Estimates, from a fitted model

# ML-estimated static dielectric constant; ML-estimated microhardness [GPa]; ML-estimated shear modulus μ [GPa]; ML-estimated melting point [kelvins]; ML-estimated Young's modulus [GPa]
GdPrO3, 25.7 6.5 66 2400 167
Zn4NdS10B3, 9.9 3.8 23.9 1200 63
Er2Zr2O7, 34.4 13 93 2500 234
Ni2NCl, 9.4 3.9 37.2 1300 95
VKSiO5, 11.0 5.6 38.8 1200 100
Ba2NiGe2O7, 9.0 5.1 36.9 1900 95
Ca2Ba3P4O15, 10.1 4.3 37.2 1700 93
Cu2Y2Sr2Ge2O11, 13.4 7.5 58 1700 150
Eu13TaAs6CO9, 17.0 4.6 35.2 1700 87
YCo2O4, 11.7 11 68 2000 180
BeKF3, 5.4 1.6 15.8 800 37.8
Na6MoN4, 10.0 3.1 26.6 1100 66
AgTa0.44Nb0.56O3, 401 5.4 68 1600 172
SiNiF6, 4.51 4.8 43.3 990 95
Zn0.95Cd0.05SiP2, 11.2 11 54 1600 137
Er2Rb2Ge2Br2O13, 8.5 4.1 25.3 1200 65
CaSr2N2, 20.2 3.5 29.7 1500 76
IrCoCe2O6, 19.4 9 46.4 1800 128
ZnBr2O6, 7.1 2.5 14.9 540 37.6
Be3P3H4BrO12, 4.83 4.0 32.4 980 79
Ba2YbNb0.95Ta0.05Ce0.018O6.04, 34.4 8 72 2500 185
ZrMgLi2O4, 15.8 7.9 80 2100 196
Sr3Y2WO9, 21.4 7.1 67 2500 173
SiAs2O7, 7.2 8 61 1200 152
TiGdSbO6, 20.1 7.1 69 1900 180
InScO3, 13.9 9 74 2400 199
Cr4BaO13, 7.8 3.1 12.9 710 32.7
As3Cu, 15.8 4.4 33.5 850 85
Ba2Ho0.9Nd0.1NbCe0.018O6.036, 40.4 7.5 80 2600 201
Cu2Ta2Ba2O9, 23.5 7.5 64 1800 164
LaCa4B3Te10, 13.3 2.1 14.4 1200 37.0
In3Ba10H3SO16, 16.9 4.2 30.9 1500 80